Surrogate-model predictions

With ML-HSE06, we obtain for Re at a site normally held by Ga with a single Ga interstitial as its nearest neighbour in hexagonal GaN (remark: shallow levels aren't counted) a ε(+3/+2) − E_V of 1.07 eV.

Calculations on one Na atom in an interstitial position adjacent to an interstitial Cl atom in wurtzite BeO (P63mc) with surrogate HSE06 (remark: shallow levels aren't counted) yield a ε(0/-2) above the valence band maximum of 8.31 eV.

With estimated HSE06, we obtain for B occupying one Hf site with Sc occupying one Hf site as its nearest neighbour in HfO2 (Pca21) (remark: shallow levels aren't counted) a transition level above valence band (-2/-3) of 5.46 eV.

With ML-estimated HSE06, we obtain for the nearest-neighbour pair of an extra Cu atom between lattice sites and the P-on-Ge substitution in SiGe, ordered as zinc blende (the real alloy is random) (remark: shallow levels aren't counted) a transition level for +2/0 relative to the VBM of 0.5 eV.

Calculations on B on Si's site next to F on O's site in zircon, ZrSiO4 with estimated HSE06 (remark: shallow levels aren't counted) yield a (+1/0) level measured from the valence band maximum of 0.43 eV.

Calculations on Ge on In's site next to Si on O's site in bixbyite In2O3 with ML-estimated HSE06 (remark: shallow levels aren't counted) yield a transition level above valence band (+7/+5) of 0.84 eV.

With surrogate HSE06, we obtain for a nearest-neighbor pair of Na substituting for B and Al on the B site in h-BN (remark: shallow levels aren't counted) a +1/0 level, VBM-referenced of 0.27 eV.

Calculations on Cd on the Si sublattice adjacent to a single In atom replacing Si in β-Si3N4 with ML-HSE06 (remark: shallow levels aren't counted) yield a transition level above valence band (0/-1) of 0.63 eV.

Calculations on the Au_C-F_i pair in 4H-SiC (P63mc) with estimated HSE06 (remark: shallow levels aren't counted) yield a -2/-3 ionization level above the VBM of 3.14 eV.

With ML-HSE06, we obtain for the nearest-neighbour configuration of a vacancy left by a missing N atom and a single Mn atom replacing Al in wurtzite AlN (P63mc) (remark: shallow levels aren't counted) an energy of the +2/+1 transition above the valence band top of 1.15 eV.

Calculations on Sr on the Ga site beside a Sn atom occupying a Ga site in β-Ga2O3 with ML-predicted HSE06 (remark: shallow levels aren't counted) yield a +1/0 level relative to the VBM of 0.62 eV.

With ML-estimated HSE06, we obtain for the C_O-F_i pair in B1 MgO (remark: shallow levels aren't counted) a (+3/+1) level measured from the valence band maximum of 2.05 eV.